Calculated results with some random noise added

## InGaZnO4 (P2/m), nearest-neighbor pair of a H_i interstitial and a N atom occupying an O site, an ordered alloy
approximate HSE06 results
remark: N_O–H_i(+5) may not be converged; N_O(+4) may not be converged
pair binding energy at total charge +5: -1.26 eV

## β-Ga2O3, nearest-neighbor pair of a Zr atom occupying a Ga site and N on the O site
approximate HSE06 results
binding energy (positive if they attract) (N_O(+1) + Zr_Ga(+1) → N_O–Zr_Ga(+2)): -0.6 eV

## silicon, Ge on Si's site next to Sb on Si's site
approximate HSE06 results
neutral complex dissociation energy: 0.36 eV

## α-Al2O3, C in place of one O atom paired with a vacancy on the O site
approximate HSE06 results
remark: C_O–v_O(+5) can rearrange into a lower defect; C_O–v_O(+5) may not be converged
energy lowering upon pairing, C_O(+3) + v_O(+2) → C_O–v_O(+5): -1.64 eV

## zinc-blende ZnTe, Al atom occupying a Zn site paired with a V_Te vacancy
approximate HSE06 results
remark: the host may rearrange around Al_Zn–v_Te(0); Al_Zn–v_Te can rearrange into a lower defect; v_Te can rearrange into a lower defect
binding energy in the neutral charge state: 0.72 eV

## HfZrO4 (Pc), carbon on the oxygen site paired with carbon on the oxygen site, an ordered alloy
approximate HSE06 results
remark: a level of C_O–C_O may be missing
complex binding energy for total charge 0: 5.22 eV

## α-BeO, Be monovacancy directly beside Li occupying one Be site
approximate HSE06 results
remark: Li_Be–v_Be can rearrange into a lower defect
complex binding energy for total charge -1: 0.8 eV

## SiGe, ordered as zinc blende (the real alloy is random), V_Si-F_i complex
approximate HSE06 results
remark: v_Si–F_i(0) can rearrange into a lower defect; F_i can rearrange into a lower defect
binding energy with pair and constituents neutral: 2.83 eV

## diamond (C), magnesium replacing a carbon atom next to oxygen substituting for carbon
approximate HSE06 results
complex binding energy for total charge -2: 4.61 eV

## cubic Y2O3 (Ia-3), complex of Si substituting for Y and Zr at an Y site
approximate HSE06 results
pair binding energy at total charge 0: 0.44 eV

## 4H-SiC, nearest-neighbor pair of interstitial H and a missing C atom
approximate HSE06 results
binding energy of the neutral pair: 3.14 eV

## cubic BN, H at an interstitial site and a single H interstitial side by side
approximate HSE06 results
binding energy (positive if they attract) (between neutral defects): 4.46 eV

## monoclinic HfO2, complex of Ti at a site normally held by Hf and Si occupying one Hf site at nearest-neighbour separation
approximate HSE06 results
fixed-charge binding energy for Si_Hf(0) + Ti_Hf(0) → Si_Hf–Ti_Hf(0): 0.38 eV

## alpha-quartz SiO2 (P3221), Hf on Si's site next to N on O's site
approximate HSE06 results
remark: the host may rearrange around Hf_Si–N_O(+4); Hf_Si–N_O(+4) may not be converged
binding energy (positive if they attract) (Fermi level at the valence band's top): 1.76 eV

## 2H-MoS2, vacant Mo site paired with the S vacancy
approximate HSE06 results
remark: a lower state of v_Mo–v_S(-1) may be missing
binding energy (positive if they attract) (Fermi level at mid-gap): 2.18 eV

## anatase TiO2 (I41/amd), N on O's site next to a vacancy of O
approximate HSE06 results
remark: N_O–v_O(+7) may not be converged; a level of N_O–v_O may be missing
binding energy (positive if they attract) (N_O(+5) + v_O(+2) → N_O–v_O(+7)): 0.21 eV